Task: estimate the ML-r2SCAN+U+rVV10 result for Br16 Hg3 Mn2 P3 (Cm, no. 8).
Answer: estimated Eg (with SOC) 1.68 eV

Q: What does ML-r²SCAN give for As1 C3 Hf4 (P6₃/mmc, no. 194)?
A: The estimated Eg (with SOC) is 0.00 eV.